Machine-learning estimates (not first-principles results)

We ran ML-r2SCAN with spin–orbit coupling on Cs11K7Sb7Au4 (P-1) and found that its r2SCAN gap with the coupling is 0.59 eV.
We ran ML-r2SCAN with spin–orbit coupling on Cs2BaPb2Se4 (C2/m) and found that its r2SCAN gap with the coupling is 1.14 eV.